Ag₂₆As₃Er₆Pt₁₅ [#225] by ML-r2SCAN meta-GGA -> bulk modulus 132 GPa
La₃MnSe₆ [#1], (010) face by ML-r2SCAN+rVV10 -> ionization potential 5.24 eV
Dy₂S₅Zr [#62], (100) face, from the bulk band edges by ML-HSE06 hybrid DFT (remark: 4f levels left out) -> ionization potential 5.77 eV
gadolinium oxyfluoride [#129] by ML-r2SCAN meta-GGA (remark: without LO-TO splitting) -> top optical phonon 518 cm⁻¹
As₄BiCd₄Li [#10] by ML-r2SCAN+rVV10 -> shear modulus 25.0 GPa
β-AlGaO₃–β-Al₀.₇₅In₀.₂₅GaO₃ heterointerface, pseudomorphic on β-Ga₂O₃(001) by an ML model of a dielectric-dependent hybrid+SOC (remark: this method failed a lab check) -> electron barrier from the first layer into the second -0.47 eV
Br₁₂EuMgPb₂Sr₂ [#163] by ML-r2SCAN+rVV10 -> predicted band gap 0.92 eV
C₃Ge₂In₄Sc [#164] by ML-r2SCAN meta-GGA -> predicted band gap 0.00 eV
CaLiN [#216], (110) face by ML-r2SCAN meta-GGA -> ionization potential 2.78 eV
non-crystalline Si₂₅.₃La₆.₃Li₅.₆O₆₂.₈ by ML-r2SCAN with HSE06's shift (remark: a learned potential made the glass; this method failed a lab check) -> predicted Tauc gap 6.62 eV
alpha-NaFeO2-type potassium bismuth sulfide, Sn dopant on a Bi site, under the most favorable growth conditions for the defect by ML-r2SCAN+rVV10 with HSE06 band edges (remark: further charges may be stable) -> formation energy with Fermi level in mid gap 0.17 eV
Rh₃Se₈/diamond(111) Schottky junction by ML-r2SCAN meta-GGA -> interface energy 3.70 J/m²
CaO₃W [#62], (001) face by ML-RPBE -> adsorption energy of Cl by RPBE -2.16 eV
C₁₃H₂₀Se₇ [#4] by ML-r2SCAN+rVV10 -> mean electron mass 3.3 electron masses
B₆Co₃Nb₃Ti₄ [#166] by ML-r2SCAN meta-GGA -> predicted band gap 0.00 eV
Fe₃MnSc₂ [#194] by ML-r2SCAN meta-GGA -> resistivity at 300 K 54 μΩ cm
GeNiY [#62] by ML-r2SCAN, from the Fermi surface -> mean plasma frequency 3.46 eV
In₀.₅Al₀.₅As–In₀.₆₈₇₅Al₀.₃₁₂₅As heterointerface, pseudomorphic on GaSb(001) by ML-HSE06+SOC (remark: this method failed a lab check) -> electron barrier from the first layer into the second -0.23 eV
C₆H₄Cl₂O₂ [#14], (010) face, from the bulk band edges by ML-HSE06 hybrid DFT -> ionization potential 6.54 eV
F-43m AlAs(110) on Fm-3m NaI(110) by ML-r2SCAN+rVV10 (remark: this method failed a lab check) -> work of separation 0.39 J/m²
monoclinic Al₂Ge₂O₇(11-1)/orthorhombic BaI₂(100), coincidence cell 2 by ML-r2SCAN+rVV10 (remark: this method failed a lab check) -> work of separation 0.53 J/m²
interface between Ce(111) and NaTaO₃(120) by ML-r2SCAN+rVV10 with HSE06 band edges -> electron barrier -0.11 eV
La0.5Bi0.5AlO3/Ca0.5Pb0.5SnO3 on KTaO3(001) by an ML model of a dielectric-dependent hybrid+SOC (remark: this method failed a lab check) -> electron barrier from the first layer into the second -0.22 eV
HInO₅Se [#157] by ML-r2SCAN meta-GGA -> electronic permittivity by r2SCAN 2.93